Estimates, from a fitted model

Columns: ML-estimated bulk modulus B [gigapascals]; ML-estimated highest phonon frequency [THz]; ML-estimated melting point [K]
NaW₂Se₆ is 32 9.5 1100
Rh₅Si₄ is 210 13 1700
PPt (Fm-3m) is 180 12 1400
Zn₀.₆₈Mn₀.₃₂O is 140 16 1800
K2Nb4O11 is 90 29 1700
HfZnO is 160 14 1900
Fe₀.₈₂Ti₁.₁₈O₃ is 160 21 1700
Zr0.03Hf0.97Pt2 is 210 5.3 2400
Ta₀.₇Nb₀.₃O₀.₉₂₇ is 240 17 2300
Sc₂TaIr₅B₂ is 280 15 2300
YbP6 is 59 16 1100
Ca3MnFe2O8 is 150 21 1800
Zr₂.₃₁Ni₂Sn₀.₆₉ is 140 7.7 1700
Ba₀.₅Sr₀.₅ is 11 2.8 990
CeMg₂Ni₉ is 140 10 1400
Rb1.07Na0.93MgC2O6 is 53 43 1000